Surrogate-model predictions for known or invented materials:

With an ML model of a dielectric-dependent hybrid + spin-orbit coupling, we obtain for the junction between β-Ga1.5Al0.5O3 and β-Al0.25In0.25Ga1.5O3, pseudomorphic on β-In0.25Ga1.75O3(001) (remark: this method failed a lab check) a hole barrier from the first layer into the second of 0.05 eV.

With an ML model of a dielectric-dependent hybrid + spin-orbit coupling, we obtain for the junction between β-Ga0.75Al1.25O3 and β-Ga0.5Al1.5O3, pseudomorphic on β-Ga2O3(001) (remark: this method failed a lab check) a hole barrier from the first layer into the second of 0.09 eV.

With an ML model of a dielectric-dependent hybrid + spin-orbit coupling, we obtain for the junction between β-Ga0.75Al1.25O3 and β-Ga1.25Al0.75O3, pseudomorphic on β-Al0.5In0.25Ga1.25O3(010) (remark: this method failed a lab check) a hole barrier from the first layer into the second of -0.10 eV.

Calculations on the junction between AgSb0.25Ta0.75O3 and PbGe0.5Ti0.5O3, pseudomorphic on BiGa0.75In0.25O3(001) with an ML model of a dielectric-dependent hybrid + spin-orbit coupling (remark: this method failed a lab check) yield a hole barrier from the first layer into the second of -0.51 eV.

Calculations on the junction between yttrium indium oxide and calcium titanate, pseudomorphic on SrTiO3(001) with an ML model of a dielectric-dependent hybrid + spin-orbit coupling (remark: this method failed a lab check) yield a hole barrier from the first layer into the second of 0.19 eV.

Calculations on the junction between β-Ga2O3 and β-Al1.25In0.5Ga0.25O3, pseudomorphic on β-AlIn0.25Ga0.75O3(001) with an ML model of a dielectric-dependent hybrid + spin-orbit coupling (remark: this method failed a lab check) yield a hole barrier from the first layer into the second of 0.07 eV.

Calculations on La0.5Bi0.5YO3/BaZrO3 on LaInO3(001) with an ML model of a dielectric-dependent hybrid + spin-orbit coupling (remark: this method failed a lab check) yield a hole barrier from the first layer into the second of 1.16 eV.

Calculations on the junction between Pb0.5Ba0.5TiO3 and LaSc0.75Al0.25O3, pseudomorphic on BaTiO3(001) with an ML model of a dielectric-dependent hybrid + spin-orbit coupling (remark: this method failed a lab check) yield a hole barrier from the first layer into the second of 0.84 eV.

With an ML model of a dielectric-dependent hybrid + spin-orbit coupling, we obtain for the junction between lanthanum gallate and Pb0.5Sr0.5HfO3, pseudomorphic on K0.5Ag0.5NbO3(001) (remark: this method failed a lab check) a hole barrier from the first layer into the second of -0.79 eV.

With an ML model of a dielectric-dependent hybrid + spin-orbit coupling, we obtain for β-Ga2O3/β-Al0.25In0.5Ga1.25O3 on β-Al1.5In0.5O3(010) (remark: this method failed a lab check) a hole barrier from the first layer into the second of -0.17 eV.

With an ML model of a dielectric-dependent hybrid + spin-orbit coupling, we obtain for YAl0.25In0.75O3/KTaO3 on SrGeO3(001) (remark: this method failed a lab check) a hole barrier from the first layer into the second of 0.42 eV.

Calculations on the junction between SrHf0.75Zr0.25O3 and silver niobate, pseudomorphic on PbHf0.25Ti0.75O3(001) with an ML model of a dielectric-dependent hybrid + spin-orbit coupling (remark: this method failed a lab check) yield a hole barrier from the first layer into the second of -1.24 eV.

Calculations on the junction between β-Al0.25In0.25Ga1.5O3 and β-In0.5Al1.5O3, pseudomorphic on β-Ga2O3(001) with an ML model of a dielectric-dependent hybrid + spin-orbit coupling (remark: this method failed a lab check) yield a hole barrier from the first layer into the second of 0.29 eV.

With an ML model of a dielectric-dependent hybrid + spin-orbit coupling, we obtain for the junction between Pb0.5Sr0.5SnO3 and SrSn0.25Zr0.75O3, pseudomorphic on KNbO3(001) (remark: this method failed a lab check) a hole barrier from the first layer into the second of 1.08 eV.

Calculations on β-Al0.75In0.5Ga0.75O3/β-Al1.25In0.5Ga0.25O3 on β-AlGaO3(001) with an ML model of a dielectric-dependent hybrid + spin-orbit coupling (remark: this method failed a lab check) yield a hole barrier from the first layer into the second of 0.22 eV.

With an ML model of a dielectric-dependent hybrid + spin-orbit coupling, we obtain for the junction between silver niobate and Y0.5Bi0.5Sc0.25In0.75O3, pseudomorphic on GdScO3(001) (remark: this method failed a lab check) a hole barrier from the first layer into the second of -0.12 eV.